Estimates, from a fitted model

Columns: ML-estimated melting point [kelvins]; ML-estimated atomic volume Ω [Å³]; ML-estimated formation enthalpy [eV/atom]
S₃Mo (R3̄, #148): 1002, 19.7, -0.62
I₂O₇ (C2/c, #15): 483, 14.4, -0.15
TlAlS₂: 1148, 24, -1.02
NaLuF₄: 1223, 12.5, -3.97
CeMg2Nb2Co2: 1141, 18.4, -0.12
Lu2NiS4: 1730, 20, -1.70
ZnFeCuS₃: 1292, 18.8, -0.66
Sr(HO)₂: 1016, 12.0, -2.01
RbCaI3: 845, 43, -1.82
CeB₂: 2476, 12.8, -0.70
NeSiRu: 1042, 13.5, -0.51
NdBeTlCdS₄: 1285, 22, -1.27
Cd₂LuVO₆: 1500, 13.2, -2.40
PrTi₂: 1389, 23, -0.01
Rb₃LaF₆: 1217, 22, -3.50
ZrInCo2: 1666, 15.3, -0.39
NaGa: 739, 22, -0.17
Ta₅Rh: 2427, 17.2, -0.22
K₆Al₂AsF₁₇: 821, 14.6, -3.24
Y₃Ge₂: 2181, 25, -0.94
Fm-3m Cu0.96Sc0.04: 1267, 12.2, -0.04
TeI₂: 544, 40, -0.09
Fe0.8V1.2O3: 1618, 10.7, -2.21
CsSiSeN: 961, 26, -1.08
In₃SbBr₆: 626, 35, -0.84
Cr₂RhO₆: 1571, 9.9, -1.59
GdSc: 1533, 29, -0.12
Ca₃Ga₃PI₁₂: 737, 38, -1.14
KGaGeS₄: 1030, 25, -0.95
Ba₀.₇Sr₀.₃F₂: 1575, 18.6, -4.19
CeEr₃Mn₃₆In₃: 1448, 14.9, -0.10
AlS2: 1166, 19.7, -1.06